Compound; Symmetry; Theory; Electronic part of the polarisability (αel) [Å³ per formula unit]
tetragonal LaZnCd7In7O20; P4/nmm, no. 129; ML-DFT-HSE06; 51
orthorhombic NaTe2; Pnnm, no. 58; ML-r²SCAN and HSE06; 17
monoclinic U3As2PO15; P2/m, no. 10; ML-DFT-HSE06; 34
orthorhombic KNa3Br4; Cmmm, no. 65; ML-DFT-HSE06; 18
monoclinic FeNbO2F4; C2, no. 5; ML-DFT-HSE06; 11
orthorhombic Al2BiF9; Cmcm, no. 63; ML-DFT-r2SCAN; 12
Ba2MgO3; C2/c; ML-DFT-HSE06; 12
ZnCoBi12Pb3S23; R-3; ML-r²SCAN and r²SCAN+rVV10; 85
orthorhombic Ag2MoO4; Fddd, no. 70; ML-DFT-r2SCAN; 13
monoclinic Mn2TiO4; C2/m, no. 12; ML-DFT-HSE06; 10
Ba2TbAg5S6; C2/m; ML-DFT-HSE06; 49
triclinic KVHBP2O9; P-1, no. 2; ML-DFT-HSE06; 14
monoclinic OsPS; P2_1/c, no. 14; ML-DFT-HSE06; 9
GeNbMoO6; P42nm; ML-DFT-HSE06; 14
monoclinic RhNbF8; C2/m, no. 12; ML-DFT-HSE06; 12
rhombohedral Cs2Pb(TeO3)2; R3m, no. 160; ML-DFT-r2SCAN; 27
orthorhombic Zn2VAs3; Cmc2_1, no. 36; ML-DFT-HSE06; 23
orthorhombic CsMnHfF7; Cmcm, no. 63; ML-r²SCAN+U and HSE06; 11
tetragonal Na2TeO3; I4_122, no. 98; ML-DFT-HSE06; 9
CaLaAgF6; P3; ML-DFT-HSE06; 10
rhombohedral GdAc3O6; R-3, no. 148; ML-DFT-HSE06; 22
tetragonal Ca5As3F; I4/mcm, no. 140; ML-r²SCAN and r²SCAN+rVV10; 35
rhombohedral YCl3; R-3, no. 148; ML-r²SCAN and r²SCAN+rVV10; 11
orthorhombic BaSrMgSb2; Cmc2_1, no. 36; ML-DFT-HSE06; 30
monoclinic In2HfS3; P2_1/m, no. 11; ML-r²SCAN+U and HSE06; 27
triclinic InCl3; P-1, no. 2; ML-DFT-HSE06; 10
higher manganese silicide Mn4Si7; -; ML-r²SCAN and PBEsol+U; 27
NdPaO4; P21/c; ML-DFT-HSE06; 11
Zn4Se3Te; P-43m; ML-DFT-r2SCAN; 31
monoclinic Cd2VO4; C2/m, no. 12; ML-r²SCAN+U and HSE06; 12
monoclinic Ba2ZrO4; C2/m, no. 12; ML-DFT-r2SCAN; 15
orthorhombic Ba7Ti14Fe2NiO32; Pna2_1, no. 33; ML-r²SCAN+U and HSE06; 70